Task: estimate the ML-r2SCAN+rVV10 result for thorium dioxide (111) with a Ba3As2O8 (01-12) overlayer (remark: this method failed a lab check).
Answer: work of separation 0.84 J/m²

Q: What does ML-r2SCAN+rVV10 give for nickel fluoride (100) with a zinc selenide (100) overlayer (remark: this method failed a lab check)?
A: The work of separation is 0.68 J/m².

Task: estimate the ML-r2SCAN+rVV10 result for HoTl (110) with a zinc metasilicate (100) overlayer, fit 2 (remark: this method failed a lab check).
Answer: work of separation 2.42 J/m²

Q: What does ML-r2SCAN+rVV10 give for potassium antimonide (0001) with an Y2BiO2 (101) overlayer (remark: this method failed a lab check)?
A: The work of separation is 0.68 J/m².

Task: estimate the ML-r2SCAN+rVV10 result for barium hydride iodide (001) with a cobalt disulfide (100) overlayer (remark: this method failed a lab check).
Answer: work of separation 0.33 J/m²

Task: estimate the ML-r2SCAN+rVV10 result for Fm-3m Na2Te(111) on P42/mnm IrO2(110) (remark: this method failed a lab check).
Answer: work of separation 1.24 J/m²

Q: What does ML-r2SCAN+rVV10 give for zinc selenide (110) with a Ni2In3 (10-10) overlayer (remark: this method failed a lab check)?
A: The work of separation is 0.98 J/m².

Q: What does ML-r2SCAN+rVV10 give for Fm-3m Co2FeAl(110) on P-43m Cu3VS4(110) (remark: this method failed a lab check)?
A: The work of separation is 1.73 J/m².

Q: What does ML-r2SCAN+rVV10 give for Ag2BaSnSe4 (100) with a platinum silicide (101) overlayer (remark: this method failed a lab check)?
A: The work of separation is 1.11 J/m².

Task: estimate the ML-r2SCAN+rVV10 result for SiGe (110) with a LaZn5 (10-10) overlayer (remark: this method failed a lab check).
Answer: work of separation 2.36 J/m²

Q: What does ML-r2SCAN+rVV10 give for P21/m HfTe3(001) on P-3m1 ZrS2(0001) (remark: this method failed a lab check)?
A: The work of separation is 0.29 J/m².

Task: estimate the ML-r2SCAN+rVV10 result for silver thiophosphate (100) with a samarium (0001) overlayer (remark: this method failed a lab check).
Answer: work of separation 2.90 J/m²

Task: estimate the ML-r2SCAN+rVV10 result for LaRh2 (111) with a gold (111) overlayer (remark: this method failed a lab check).
Answer: work of separation 2.80 J/m²

Q: What does ML-r2SCAN+rVV10 give for P-4m2 CdZnTe2(100) [zincblende (110)] on I4/mmm Ba2HfS4(001) (remark: this method failed a lab check)?
A: The work of separation is 0.34 J/m².

Task: estimate the ML-r2SCAN+rVV10 result for fcc cobalt (100) with a PtIn2 (111) overlayer (remark: this method failed a lab check).
Answer: work of separation 2.40 J/m²

Task: estimate the ML-r2SCAN+rVV10 result for magnesium metagermanate (110) with a 6H silicon carbide (0001)B overlayer (remark: this method failed a lab check).
Answer: work of separation 1.86 J/m²

Task: estimate the ML-r2SCAN+rVV10 result for I-42d ZnSiAs2(110) on P63mc InN(0001)A (remark: this method failed a lab check).
Answer: work of separation 1.68 J/m²

Task: estimate the ML-r2SCAN+rVV10 result for sodium lutetium sulfide (10-14) with a gallium arsenide (100) overlayer, fit 2 (remark: this method failed a lab check).
Answer: work of separation 0.73 J/m²

Task: estimate the ML-r2SCAN+rVV10 result for trimolybdenum silicide (111) with a TlErS2 (0001) overlayer (remark: this method failed a lab check).
Answer: work of separation 1.50 J/m²

Q: What does ML-r2SCAN+rVV10 give for strontium metatantalate (100) with a barium fluoride (110) overlayer (remark: this method failed a lab check)?
A: The work of separation is 0.81 J/m².

Task: estimate the ML-r2SCAN+rVV10 result for sodium arsenide (10-10) with a Pd5B2 (201) overlayer (remark: this method failed a lab check).
Answer: work of separation 1.38 J/m²

Q: What does ML-r2SCAN+rVV10 give for terbium (0001) with a Ba2Nb5O9 (001) overlayer (remark: this method failed a lab check)?
A: The work of separation is 2.35 J/m².

Task: estimate the ML-r2SCAN+rVV10 result for strontium oxide (100) with a dicalcium silicate (100) overlayer, fit 2 (remark: this method failed a lab check).
Answer: work of separation 0.99 J/m²

Task: estimate the ML-r2SCAN+rVV10 result for lutetium niobate (010) with a digallium pentatelluride (121) overlayer (remark: this method failed a lab check).
Answer: work of separation 0.38 J/m²

Q: What does ML-r2SCAN+rVV10 give for Fm-3m Cu(111) on Fm-3m VH2(111) (remark: this method failed a lab check)?
A: The work of separation is 2.45 J/m².

Task: estimate the ML-r2SCAN+rVV10 result for YGe (010) with a titanium nitride (100) overlayer, fit 2 (remark: this method failed a lab check).
Answer: work of separation 1.33 J/m²

Q: What does ML-r2SCAN+rVV10 give for silica (100) [P4_12_12] with a magnesium selenide (100) overlayer (remark: this method failed a lab check)?
A: The work of separation is 1.69 J/m².

Task: estimate the ML-r2SCAN+rVV10 result for ErAuSn (100) with a lanthanum oxychloride (001) overlayer (remark: this method failed a lab check).
Answer: work of separation 0.51 J/m²

Q: What does ML-r2SCAN+rVV10 give for tin dioxide (101) with a barium telluride (100) overlayer, fit 3 (remark: this method failed a lab check)?
A: The work of separation is 0.98 J/m².

Q: What does ML-r2SCAN+rVV10 give for tungsten diselenide (0001) with a Pd16S7 (110) overlayer (remark: this method failed a lab check)?
A: The work of separation is 0.89 J/m².

Task: estimate the ML-r2SCAN+rVV10 result for praseodymium oxytelluride (102) with a titanium nitride (100) overlayer (remark: this method failed a lab check).
Answer: work of separation 0.86 J/m²

Task: estimate the ML-r2SCAN+rVV10 result for monoclinic gallium oxide (100) with a holmium monosulfide (100) overlayer (remark: this method failed a lab check).
Answer: work of separation 1.25 J/m²